Machine-learning estimates, not calculations

- Fm-3m Co(110) on Cmcm Pd3Te2(010): ML-estimated r2SCAN+rVV10 ideal work of separation 2.84 J m-2
- ScAlO3(110) [Pnma]/Si2N2O(010) [Cmc2_1] junction: ML-estimated r2SCAN+rVV10 ideal work of separation 2.89 J m-2
- MgGeP2(001) [I-42d]/MgRh2O4(100) [Fd-3m] junction: ML-estimated r2SCAN+rVV10 ideal work of separation 3.47 J m-2
- YRh2(110) [Fd-3m]/YPt2(110) [Fd-3m] junction: ML-estimated r2SCAN+rVV10 ideal work of separation 4.36 J m-2
- Bi4Si3O12(110) [I-43d]/Cs2ZrCl6(110) [Fm-3m] junction: ML-estimated r2SCAN+rVV10 ideal work of separation 0.24 J m-2
- R-3m PdCoO2(01-15) on P-62m CaAgAs(10-10): ML-estimated r2SCAN+rVV10 (remark: this method failed a lab check: work of separation) ideal work of separation 2.49 J m-2
- La(0001) [P6_3/mmc]/Y3TaO7(110) [C222_1] junction: ML-estimated r2SCAN+rVV10 (remark: this method failed a lab check: work of separation) ideal work of separation 1.84 J m-2
- ScPt3(100) [Pm-3m]/LaPt2(111) [Fd-3m] junction: ML-estimated r2SCAN+rVV10 ideal work of separation 3.77 J m-2
- MgBr2(0001) [P-3m1]/RbDyO2(10-14) [R-3m] junction: ML-estimated r2SCAN+rVV10 ideal work of separation 0.28 J m-2
- ZnGa2O4(111) [Fd-3m]/CaMg2N2(0001) [P-3m1] junction: ML-estimated r2SCAN+rVV10 ideal work of separation 2.56 J m-2
- YAg(110) [Pm-3m]/RbTbS2(10-14) [R-3m] junction: ML-estimated r2SCAN+rVV10 (remark: this method failed a lab check: work of separation) ideal work of separation 1.19 J m-2
- F-43m LiZnN(110) on Pnma Ca3SiO(001): ML-estimated r2SCAN+rVV10 ideal work of separation 1.2 J m-2
- Immm Nb3B4(001) on Fm-3m Xe(111): ML-estimated r2SCAN+rVV10 (remark: this method failed a lab check: work of separation) ideal work of separation 0.33 J m-2
- MgO(100) [Fm-3m]/AgScO2(01-12) [R-3m] junction: ML-estimated r2SCAN+rVV10 ideal work of separation 0.85 J m-2
- Fm-3m PaN(111) on Im-3m W(110): ML-estimated r2SCAN+rVV10 ideal work of separation 4.43 J m-2
- Pd20Te7(11-20) [R-3]/InTe(111) [Fm-3m] junction: ML-estimated r2SCAN+rVV10 ideal work of separation 1.7 J m-2